Surrogate-model predictions

## monoclinic Ga2O3, Mo on Ga's site next to Nb on Ga's site
ML-HSE06 results
energy lowering upon pairing, Mo_Ga(+1) + Nb_Ga(+1) → Mo_Ga–Nb_Ga(+2): -0.17 eV

## monoclinic HfO2 (space group P21/c), vacant Hf site and one O atom in an interstitial position side by side
ML-predicted HSE06 results
neutral-state association energy: 1.94 eV